Values estimated by a neural network for known or invented materials.

Q: What does ML-r²SCAN+rVV10 give for CuGaS2(110) [I-42d] with a Ho(10-10) [P63/mmc] overlayer (remark: this method failed a lab check)?
A: The ideal work of separation is 2.75 J/m^2.

Task: estimate the ML-r²SCAN+rVV10 result for GdGaO3(100) [Pnma] with a GeS(001) [Pnma] overlayer (remark: this method failed a lab check).
Answer: ideal work of separation 0.68 J/m^2

Task: estimate the ML-r²SCAN+rVV10 result for RbYS2(10-14) [R-3m] with a Cu2MgSiS4(010) [Pmn21] overlayer (remark: this method failed a lab check).
Answer: ideal work of separation 0.51 J/m^2

Q: What does ML-r²SCAN+rVV10 give for AlF3(11-20) [R-3c] with a LaPd3(100) [Pm-3m] overlayer (remark: this method failed a lab check)?
A: The ideal work of separation is 0.82 J/m^2.

Q: What does ML-r²SCAN+rVV10 give for RbLuO2(10-14) [R-3m] with a LaSeF(10-10) [P63/mmc] overlayer (remark: this method failed a lab check)?
A: The ideal work of separation is 0.67 J/m^2.

Q: What does ML-r²SCAN+rVV10 give for ZrO2(101) [P42/nmc] with a Cu2O(111) [Pn-3m] overlayer, fit 2 (remark: this method failed a lab check)?
A: The ideal work of separation is 1.47 J/m^2.

Q: What does ML-r²SCAN+rVV10 give for Cu(111) [Fm-3m] with an Au(111) [Fm-3m] overlayer, fit 3 (remark: this method failed a lab check)?
A: The ideal work of separation is 2.88 J/m^2.

Q: What does ML-r²SCAN+rVV10 give for Ba2OTe(001) [P4/nmm] with a CaO(100) [Fm-3m] overlayer (remark: this method failed a lab check)?
A: The ideal work of separation is 0.39 J/m^2.

Q: What does ML-r²SCAN+rVV10 give for HfO2(001) [P42/nmc] with a LiOH(001) [P4/nmm] overlayer (remark: this method failed a lab check)?
A: The ideal work of separation is 0.52 J/m^2.

Q: What does ML-r²SCAN+rVV10 give for AlAs(110) [F-43m] with an InGaN2(100) [Pmc21] [wurtzite (11-20)] overlayer (remark: this method failed a lab check)?
A: The ideal work of separation is 1.52 J/m^2.

Task: estimate the ML-r²SCAN+rVV10 result for Aea2 Si2CN4(100) on P-4m2 Ga2AsP(100) [zincblende (110)] (remark: this method failed a lab check).
Answer: ideal work of separation 0.97 J/m^2

Q: What does ML-r²SCAN+rVV10 give for AlAs(110) [F-43m] with a BaSnO3(110) [Pm-3m] overlayer (remark: this method failed a lab check)?
A: The ideal work of separation is 1.98 J/m^2.

Q: What does ML-r²SCAN+rVV10 give for SiO2(10-10) [P3221] with an Al(100) [Fm-3m] overlayer (remark: this method failed a lab check)?
A: The ideal work of separation is 2.16 J/m^2.

Task: estimate the ML-r²SCAN+rVV10 result for Im-3m Fe(110) on P-1 Mg2V2O7(001) (remark: this method failed a lab check).
Answer: ideal work of separation 1.47 J/m^2

Task: estimate the ML-r²SCAN+rVV10 result for Rb2HgO2(001) [I4/mmm] with an Al(111) [Fm-3m] overlayer (remark: this method failed a lab check).
Answer: ideal work of separation 0.25 J/m^2

Q: What does ML-r²SCAN+rVV10 give for InGaO3(11-20) [P63/mmc] with a TaSb2(001) [C2/m] overlayer (remark: this method failed a lab check)?
A: The ideal work of separation is 2.50 J/m^2.

Q: What does ML-r²SCAN+rVV10 give for NaTmS2(10-14) [R-3m] with a RbCl(110) [Fm-3m] overlayer (remark: this method failed a lab check)?
A: The ideal work of separation is 0.37 J/m^2.

Q: What does ML-r²SCAN+rVV10 give for P-4m2 Si3Ge(110) [diamond structure (100)] on P63mc AlN(0001)B, fit 3 (remark: this method failed a lab check)?
A: The ideal work of separation is 3.01 J/m^2.

Q: What does ML-r²SCAN+rVV10 give for Ni3S2(10-11) [R32] with a W2B(101) [I4/mcm] overlayer (remark: this method failed a lab check)?
A: The ideal work of separation is 3.36 J/m^2.

Task: estimate the ML-r²SCAN+rVV10 result for AlN(10-10) [P63mc] with a NbSi2(10-10) [P6222] overlayer (remark: this method failed a lab check).
Answer: ideal work of separation 2.54 J/m^2

Task: estimate the ML-r²SCAN+rVV10 result for KBr(100) [Fm-3m] with a Ni2Si(100) [Pnma] overlayer (remark: this method failed a lab check).
Answer: ideal work of separation 0.68 J/m^2

Q: What does ML-r²SCAN+rVV10 give for ZrSi(010) [Cmcm] with a Na(100) [Im-3m] overlayer, fit 3 (remark: this method failed a lab check)?
A: The ideal work of separation is 1.00 J/m^2.

Q: What does ML-r²SCAN+rVV10 give for LaRh(010) [Cmcm] with a HfB2(0001) [P6/mmm] overlayer (remark: this method failed a lab check)?
A: The ideal work of separation is 3.57 J/m^2.

Task: estimate the ML-r²SCAN+rVV10 result for V5Si3(101) [I4/mcm] with a V2AlC(0001) [P63/mmc] overlayer (remark: this method failed a lab check).
Answer: ideal work of separation 5.11 J/m^2

Q: What does ML-r²SCAN+rVV10 give for P-4m2 AlInAs2(100) [zincblende (110)] on P3121 Te(10-10) (remark: this method failed a lab check)?
A: The ideal work of separation is 0.54 J/m^2.

Q: What does ML-r²SCAN+rVV10 give for SrSi6N8(110) [Imm2] with an YCo5(10-10) [P6/mmm] overlayer, fit 2 (remark: this method failed a lab check)?
A: The ideal work of separation is 2.94 J/m^2.

Task: estimate the ML-r²SCAN+rVV10 result for C2/c Ta2O5(111) on C2/m As2Te3(201) (remark: this method failed a lab check).
Answer: ideal work of separation 0.31 J/m^2

Q: What does ML-r²SCAN+rVV10 give for WSi2(110) [I4/mmm] with a NiSi(011) [Pnma] overlayer, fit 3 (remark: this method failed a lab check)?
A: The ideal work of separation is 3.13 J/m^2.

Task: estimate the ML-r²SCAN+rVV10 result for Fm-3m BaO(100) on Fm-3m PbF2(110) (remark: this method failed a lab check).
Answer: ideal work of separation 0.74 J/m^2

Q: What does ML-r²SCAN+rVV10 give for InGaAs2(100) [P-4m2] [zincblende (110)] with a ZrSe3(101) [P21/m] overlayer (remark: this method failed a lab check)?
A: The ideal work of separation is 0.46 J/m^2.

Task: estimate the ML-r²SCAN+rVV10 result for Si(110) [Fd-3m] with an Y2C3(100) [I-43d] overlayer, fit 2 (remark: this method failed a lab check).
Answer: ideal work of separation 2.16 J/m^2

Task: estimate the ML-r²SCAN+rVV10 result for SnTe(100) [Fm-3m] with a K2O(110) [Fm-3m] overlayer (remark: this method failed a lab check).
Answer: ideal work of separation 0.88 J/m^2